1. cubic aluminum arsenide (110) grown on α-Co$_2$Si(100), lattice match 2: ML-r2SCAN+rVV10 (remark: this method failed a lab check) work of separation 2.99 J/m²
2. orthorhombic cobalt sulfarsenide (010) grown on tetragonal yttrium disilicide (001): ML-r2SCAN+rVV10 (remark: this method failed a lab check) work of separation 1.59 J/m²
3. t-ZrO$_2$(101) grown on zircon-type calcium chromate (100): ML-r2SCAN+rVV10 (remark: this method failed a lab check) work of separation 0.91 J/m²
4. hexagonal LaZn$_5$(0001) grown on rhombohedral RbTbS$_2$(0001), lattice match 2: ML-r2SCAN+rVV10 (remark: this method failed a lab check) work of separation 0.30 J/m²
5. scheelite hafnium germanate (001) grown on orthorhombic FeAl$_6$(001): ML-r2SCAN+rVV10 (remark: this method failed a lab check) work of separation 1.83 J/m²
6. tetragonal BaAu$_2$O$_4$(101) grown on cubic calcium fluoride (111): ML-r2SCAN+rVV10 (remark: this method failed a lab check) work of separation 0.66 J/m²
7. orthorhombic SrGa$_2$Te$_4$(110) grown on D03 LaMg$_3$(110): ML-r2SCAN+rVV10 (remark: this method failed a lab check) work of separation 1.31 J/m²
8. Pm-3n Nb3Sn(110) on Fm-3m TaN(100), fit 2: ML-r2SCAN+rVV10 (remark: this method failed a lab check) work of separation 3.67 J/m²
9. cubic zinc sulfide (100) grown on cubic silicon(100), lattice match 2: ML-r2SCAN+rVV10 (remark: this method failed a lab check) work of separation 1.79 J/m²
10. hexagonal niobium disilicide (0001) grown on cubic lithium chloride (100): ML-r2SCAN+rVV10 (remark: this method failed a lab check) work of separation 0.51 J/m²
11. t-HfO$_2$(001) grown on mullite-type Bi$_2$Al$_4$O$_9$(001): ML-r2SCAN+rVV10 (remark: this method failed a lab check) work of separation 0.71 J/m²
12. cubic potassium bromide (100) grown on monoclinic arsenic telluride (001), lattice match 2: ML-r2SCAN+rVV10 (remark: this method failed a lab check) work of separation 0.20 J/m²
13. α-Ti$_2$Se(100) grown on chalcopyrite CuBS$_2$(101): ML-r2SCAN+rVV10 (remark: this method failed a lab check) work of separation 2.15 J/m²
14. rhombohedral cadmium chloride (0001) grown on rhombohedral molybdenum disulfide (0001): ML-r2SCAN+rVV10 (remark: this method failed a lab check) work of separation 0.23 J/m²
15. hexagonal Ti$_2$AlC(0001) grown on cubic Ca$_3$BiN(100): ML-r2SCAN+rVV10 (remark: this method failed a lab check) work of separation 2.17 J/m²
16. Immm K2PtS2(011) on P63/mmc WS2(0001): ML-r2SCAN+rVV10 (remark: this method failed a lab check) work of separation 0.35 J/m²
17. tetragonal NbRu(111) grown on cubic zinc telluride (111)B, lattice match 2: ML-r2SCAN+rVV10 (remark: this method failed a lab check) work of separation 2.52 J/m²
18. fcc nickel(100) grown on tetragonal copper gallium diselenide (110): ML-r2SCAN+rVV10 (remark: this method failed a lab check) work of separation 2.31 J/m²
19. trigonal lithium hexafluorozirconate (10-11) grown on hexagonal aluminum nitride (10-10): ML-r2SCAN+rVV10 (remark: this method failed a lab check) work of separation 1.37 J/m²
20. P63/mmc Ti(10-11) on Pm-3m SrHg(100): ML-r2SCAN+rVV10 (remark: this method failed a lab check) work of separation 2.50 J/m²
21. cubic silver bromide (100) grown on sulvanite-type copper tantalum telluride (100): ML-r2SCAN+rVV10 (remark: this method failed a lab check) work of separation 0.71 J/m²
22. Fd-3m Y2Ti2O7(100) on P63/mmc Zr(0001): ML-r2SCAN+rVV10 (remark: this method failed a lab check) work of separation 2.50 J/m²
23. R-3m CaGa2As2(11-20) on P41212 SiO2(101): ML-r2SCAN+rVV10 (remark: this method failed a lab check) work of separation 1.89 J/m²
24. tetragonal bismuth oxyfluoride (001) grown on orthorhombic perovskite barium titanate (100): ML-r2SCAN+rVV10 (remark: this method failed a lab check) work of separation 1.16 J/m²